ML-r2SCAN gives Pb2Sb2Si2O9 in P21/c an effective mass of holes of 2.48 m_0. ML-r2SCAN with HSE06 band edges gives the Se_Cd defect in Cd4OSe3 in Pmn21 (remark: further charges may be stable) a transition level ε(+1/0) measured from the VBM of 0.63 eV. ML-r2SCAN+rVV10 gives C18H14CuP8 in P-1 an effective mass of holes of 8.1 m_0. ML-r2SCAN+rVV10 gives the Bi2Te2Se(0001)/Nb2O5(100) interface (remark: this method failed a lab check) a work per unit area to separate the interface into two free surfaces of 0.28 J/m^2.